Rough figures, taken from calculations and perturbed at random

approximate HSE06 run on wurtzite AlN, H_i defect and O occupying one N site on neighbouring sites finished: energy gain upon O_N(+1) + H_i(+1) → O_N–H_i(+2) = -0.93 eV
approximate HSE06 run on HfO2 (Pca21), C_O-Sr_Hf complex finished: Fermi-level-dependent binding energy at the conduction band's bottom = -1.57 eV